Surrogate-model predictions

P63/mmc Hf(0001) on P63mc GaN(0001)A by estimated r²SCAN+rVV10 (remark: this method failed a lab check: work of separation) -> W_sep 4.7 J/m2
hexagonal ZrB₂ (0001)/tetragonal Hf₂Si (211) interface by estimated r²SCAN+rVV10 -> W_sep 5 J/m2
cubic LuS (100)/hexagonal NbN (101̄2) interface by estimated r²SCAN+rVV10 -> W_sep 2.9 J/m2
orthorhombic Pt₂Ge₃ (100)/cubic NbRuSb (110) interface by estimated r²SCAN+rVV10 (remark: this method failed a lab check: work of separation) -> W_sep 2.9 J/m2